Predictions of a model fitted to DFT for known or invented materials (not first-principles results)

Crystal; Space group; System; Functional; Remark; Result
Er₂TeSe₂; P3̄, No. 147; interstitial erbium diffusion, ion charge: 3, path: the easiest; ML-HSE06 on a learned potential's paths; -; migration energy barrier 2.00 eV
4H-SiC(0001̄) with a V₃Rh overlayer; -; -; ML-r2SCAN with HSE06 band edges; this method failed a lab check; n-SBH 1.40 eV
AlY₂Ge₂(201̄) slab; C2/c, No. 15; -; ML-RPBE; -; ΔE_H (RPBE) -0.29 eV
Ag₂Mg₂SSeF₂; P1̄, No. 2; -; ML-HSE06; -; clamped-ion dielectric permittivity ε(∞) 4.68
Th₆Ca₃SrBa₂O₁₈; C2/c, No. 15; -; ML-r²SCAN; -; mh* 3.21 m0
amorphous In49Zn46Al5 oxide; -; -; ML-r2SCAN+rVV10; a learned potential made the glass; density 6.21 g cm⁻³
HfMn₂F₈; C2/m, No. 12; -; ML-r²SCAN; -; static dielectric constant 8.6
PdTe₂–1L Bi₂Te₃ interface; -; -; ML-r2SCAN+rVV10 with HSE06 band edges; this method failed a lab check; n-SBH -0.37 eV
Na₂HF₃; P1̄, No. 2; -; ML-HSE06; -; predicted bandgap energy 9.12 eV
MgLaHfSiON glass (37.1 at.% Mg, 3.8 at.% La, 3.8 at.% Hf, 2.3 at.% Si, 49.3 at.% O and 3.7 at.% N); -; -; ML-r2SCAN with HSE06's shift; "a learned potential made the glass; this method failed a lab check"; predicted E_Tauc 4.40 eV
R3m ZrCl2(0001) on Pnna BiTaO4(010); -; -; ML-r2SCAN+rVV10 with HSE06 band edges; -; Ev(film) - Ev(substrate) 1.46 eV
silicon hafnium oxide glass (Si₀.₅₂Hf₀.₄₈O₂); -; -; ML-r2SCAN with HSE06's shift; "a learned potential made the glass; this method failed a lab check"; predicted E_Tauc 6.02 eV
RbC₄N₅; P2₁/c, No. 14; nitrogen-site nickel; ML-HSE06; further charges may be stable; (-/0) charge transition level above the VBM 3.51 eV
WSe₂(0001) (P6₃/mmc) grown on Mg₂Sn(111) (Fm3̄m); -; -; ML-r2SCAN+rVV10 with HSE06 band edges; -; Ev(film) - Ev(substrate) -1.32 eV
SnInNaO₄; Pmc2₁, No. 26; -; ML-HSE06; -; formation energy -1.70 eV atom⁻¹
IrO₂(110) (P4₂/mnm) contact on GeAsSe(001) (Pnna); -; -; ML-r2SCAN+rVV10 with HSE06 band edges; this method failed a lab check; n-SBH 1.31 eV